Estimates, from a fitted model

For each compound: ML-estimated band gap energy [eV]; ML-estimated characteristic Debye temperature [K]; ML-estimated highest optical phonon frequency [cm-1]; ML-estimated bulk modulus [GPa]; ML-estimated thermal conductivity [W m⁻¹ K⁻¹]
BaB1.2Te4.8 | 1.33 150 629 20.5 0.94
SrHf0.7Ti0.3O3 | 3.79 480 813 157 3.66
Sn0.46Zn0.54S | 1.90 250 327 40.1 1.46
Sr3CoOsO6 | 0.74 360 684 125 2.22
MnTl2Ga2S6 | 2.29 200 410 32.5 0.88
Au2Bi3Se7Br | 0.78 150 214 37.4 0.483
Rb0.25Li0.75F | 11.26 420 405 42.4 2.18
CrAgTe2 | 0.04 140 230 45.6 0.64